According to ML-r2SCAN+rVV10, the (110) surface of Nb3Ge in P42/n has a work function φ of 3.77 eV.
At the ML-r2SCAN level, the (001) surface of LaRhGeSi in P2₁/m shows a work function φ of 3.86 eV.
According to ML-r2SCAN, the (113) surface of ScPd₉Ag₂ in P4/mmm has a work function φ of 4.76 eV.
At the ML-r2SCAN level, the (001) surface of YCo₂Zn₂ in I4/mmm shows a work function φ of 3.23 eV.
At the ML-PBEsol level, the (103) surface of MoMg₂ in I4/mmm shows a work function φ of 4.06 eV.
At the ML-r2SCAN level, the (150) surface of Y₆SbS₄ in Cmcm shows a work function φ of 3.00 eV.
At the ML-r2SCAN level, the (100) surface of YThGe₂ in Amm2 shows a work function φ of 2.83 eV.
At the ML-r2SCAN+rVV10 level, the (041) surface of KCuAg₃ICl₇ in Cmmm shows a work function φ of 6.04 eV.
At the ML-r2SCAN level, the (310) surface of VMo₄Si₃ in I4/mcm shows a work function φ of 4.33 eV.
At the ML-r2SCAN level, the (112) surface of Ni5In3 in P4/mmm shows a work function φ of 4.45 eV.
At the ML-r2SCAN+rVV10 level, the (0001) surface of MnNb₃Se₆ in P6₃22 shows a work function φ of 4.06 eV.
At the ML-r2SCAN level, the (120) surface of Y4Pd3Ag in Pmm2 shows a work function φ of 3.32 eV.
At the ML-r2SCAN level, the (103) surface of Au₈In₂Ge in Immm shows a work function φ of 4.66 eV.
According to ML-PBEsol, the (010) surface of Sc₂GeSe in Cmcm has a work function φ of 3.42 eV.
At the ML-r2SCAN level, the (011̄5) surface of Ti₃TaS₄ in R3̄m shows a work function φ of 3.69 eV.
According to ML-r2SCAN, the (116) surface of TiHf₂Pd₉ in I4/mmm has a work function φ of 4.59 eV.